# Learned estimates of DFT results for real and hypothetical materials (not calculations)

ML-r2SCAN with HSE06 band edges gives O vacancy in LiNbO3 (Pna21) (in the growth that favours it most) (remark: further charges may be stable) a ΔHf (EF = E_VBM + Eg/2) of -1.15 eV.
ML-r2SCAN+rVV10 with HSE06 band edges gives a Zn-on-Sn antisite defect in SrZnSnSe4 (strontium zinc tin selenide) (Fdd2) (growth conditions giving the lowest defect formation energy) (remark: further charges may be stable) a ΔHf (EF = E_VBM + Eg/2) of 1.21 eV.
ML-r2SCAN with HSE06 band edges gives interstitial H in Sc2(CN2)3 (R-3c) (in the growth that favours it most) (remark: further charges may be stable) a ΔHf (EF = E_VBM + Eg/2) of 1.20 eV.
ML-r2SCAN with HSE06 band edges predicts that Mg vacancy in MgTb2GeN4 (I-42m) (in the growth that favours it most) (remark: further charges may be stable) has a ΔHf (EF = E_VBM + Eg/2) of 3.01 eV.
an ML model of the study of a defect (r2SCAN, against HSE06's band edges) gives Zr-site W in ferroelectric orthorhombic ZrO2 (remark: further charges may be stable) a defect formation energy at mid-gap under the most favorable growth conditions of 0.25 eV.
ML-r2SCAN with HSE06 band edges gives S-site F in Cd4OS3 (Pmn2_1) (growth conditions giving the lowest defect formation energy) (remark: further charges may be stable) a ΔHf (EF = E_VBM + Eg/2) of -0.16 eV.
ML-r2SCAN with HSE06 band edges predicts that C-site Cu in Sc4C3 (scandium carbide) (I-43d) (growth conditions giving the lowest defect formation energy) (remark: further charges may be stable) has a ΔHf (EF = E_VBM + Eg/2) of 2.33 eV.
ML-r2SCAN with HSE06 band edges gives a Zn vacancy defect in ZnK3B5O10 (P2_1/c) (growth conditions giving the lowest defect formation energy) (remark: further charges may be stable) a ΔHf (EF = E_VBM + Eg/2) of 1.95 eV.
ML-r2SCAN+rVV10 with HSE06 band edges gives Ti-site Ta in Ba3TiS5 (barium titanium sulfide) (I4/mcm) (growth conditions giving the lowest defect formation energy) (remark: further charges may be stable) a ΔHf (EF = E_VBM + Eg/2) of -0.02 eV.
ML-r2SCAN with HSE06 band edges predicts that Na on Mg's site in MgS (Fm-3m) (in the growth that favours it most) (remark: further charges may be stable) has a ΔHf (EF = E_VBM + Eg/2) of -0.45 eV.
an ML model of the study of a defect (r2SCAN, against HSE06's band edges) gives Au-site Sr in Au3KGeS4 (P2_12_12_1) (remark: further charges may be stable) a defect formation energy at mid-gap under the most favorable growth conditions of 1.63 eV.
ML-r2SCAN with HSE06 band edges gives F on O's site in Ca2Hf7O16 (R-3) (in the growth that favours it most) (remark: further charges may be stable) a ΔHf (EF = E_VBM + Eg/2) of -1.12 eV.
ML-r2SCAN+rVV10 with HSE06 band edges predicts that a H vacancy defect in C12H17PS (P1) (growth conditions giving the lowest defect formation energy) (remark: further charges may be stable) has a ΔHf (EF = E_VBM + Eg/2) of 1.36 eV.
ML-r2SCAN with HSE06 band edges predicts that Mg-site Al in Mg2GeO4 (Imma) (growth conditions giving the lowest defect formation energy) (remark: further charges may be stable) has a ΔHf (EF = E_VBM + Eg/2) of -0.85 eV.
an ML model of the study of a defect (r2SCAN, against HSE06's band edges) predicts that interstitial H in HgTl2SiSe4 (Pmn2_1) (remark: further charges may be stable) has a defect formation energy at mid-gap under the most favorable growth conditions of 1.16 eV.
ML-r2SCAN+rVV10 with HSE06 band edges predicts that Mg on Ga's site in Cu2InGaTe2Se2 (C2) (in the growth that favours it most) (remark: further charges may be stable) has a ΔHf (EF = E_VBM + Eg/2) of 0.34 eV.
ML-r2SCAN+rVV10 with HSE06 band edges gives Mg-site Li in BaMg2Sb2 (barium magnesium antimonide) (P-3m1) (growth conditions giving the lowest defect formation energy) (remark: further charges may be stable) a ΔHf (EF = E_VBM + Eg/2) of 0.17 eV.
ML-r2SCAN with HSE06 band edges gives Hf-site Ce in HfTiO4 (hafnium titanium oxide) (P-1) (growth conditions giving the lowest defect formation energy) (remark: further charges may be stable) a ΔHf (EF = E_VBM + Eg/2) of 0.90 eV.
ML-r2SCAN with HSE06 band edges gives a S-on-Se antisite defect in SnMnCu2SeS3 (P1) (growth conditions giving the lowest defect formation energy) (remark: further charges may be stable) a ΔHf (EF = E_VBM + Eg/2) of -0.05 eV.
ML-r2SCAN with HSE06 band edges predicts that S-site Cl in ZnSc2S4 (zinc scandium sulfide) (Fd-3m) (growth conditions giving the lowest defect formation energy) (remark: further charges may be stable) has a ΔHf (EF = E_VBM + Eg/2) of -0.64 eV.
an ML model of the study of a defect (r2SCAN, against HSE06's band edges, with one trapped carrier's self-interaction removed) predicts that Se-site P in NaLaSe2 (sodium lanthanum selenide) (C2/m) (remark: further charges may be stable) has a defect formation energy at mid-gap under the most favorable growth conditions of 1.01 eV.
ML-r2SCAN+rVV10 with HSE06 band edges predicts that a Se vacancy defect in AlGaSe2S (P-3m1) (growth conditions giving the lowest defect formation energy) (remark: further charges may be stable) has a ΔHf (EF = E_VBM + Eg/2) of 1.63 eV.
ML-r2SCAN with HSE06 band edges gives O-site Cl in Ca2V2O7 (calcium vanadium oxide) (C2/m) (growth conditions giving the lowest defect formation energy) (remark: further charges may be stable) a ΔHf (EF = E_VBM + Eg/2) of 0.74 eV.
an ML model of the study of a defect (r2SCAN, against HSE06's band edges) gives Ge-site As in GeS2 (I-42d) (remark: further charges may be stable) a defect formation energy at mid-gap under the most favorable growth conditions of 1.11 eV.
an ML model of the study of a defect (r2SCAN, against HSE06's band edges) predicts that Ti-site Co in BaTi5O11 (barium titanium oxide) (P2_1/c) (remark: further charges may be stable) has a defect formation energy at mid-gap under the most favorable growth conditions of 0.83 eV.
an ML model of the study of a defect (r2SCAN+rVV10, against HSE06's band edges) gives Te on I's site in AcH2I (P-3m1) (remark: further charges may be stable) a defect formation energy at mid-gap under the most favorable growth conditions of 2.46 eV.
ML-r2SCAN with HSE06 band edges gives Mo on B's site in Na3BP2 (P21/c) (in the growth that favours it most) (remark: further charges may be stable) a ΔHf (EF = E_VBM + Eg/2) of 2.65 eV.
ML-r2SCAN with HSE06 band edges predicts that interstitial Ni in InGa3O6 (indium gallium oxide) (P-1) (growth conditions giving the lowest defect formation energy) (remark: further charges may be stable) has a ΔHf (EF = E_VBM + Eg/2) of 0.90 eV.
an ML model of the study of a defect (r2SCAN, against HSE06's band edges) predicts that Ge-site Ga in Ti3GeO8 (C222) (remark: further charges may be stable) has a defect formation energy at mid-gap under the most favorable growth conditions of 0.58 eV.
ML-r2SCAN+rVV10 with HSE06 band edges predicts that Pb-site Cu in TiPbO3 (titanium lead oxide) (P2_1/m) (growth conditions giving the lowest defect formation energy) (remark: further charges may be stable) has a ΔHf (EF = E_VBM + Eg/2) of 1.05 eV.
an ML model of the study of a defect (r2SCAN+rVV10, against HSE06's band edges) gives interstitial H in AgCuWS4 (I222) (remark: further charges may be stable) a defect formation energy at mid-gap under the most favorable growth conditions of 1.74 eV.
an ML model of the study of a defect (r2SCAN, against HSE06's band edges) predicts that Al-site Bi in AlLiSi2As4 (Pc) (remark: further charges may be stable) has a defect formation energy at mid-gap under the most favorable growth conditions of 1.26 eV.